Properties predicted by machine learning for materials that may not exist:

formula; space group; functional; magnitude of the spin polarisation of the Fermi-level density of states [%]
Hf5Ni12Ge3Te4As5; Cmc21; ML-r2SCAN+D4; 3.8
rhombohedral AcNi₄; R-3m; ML-r²SCAN; 55.0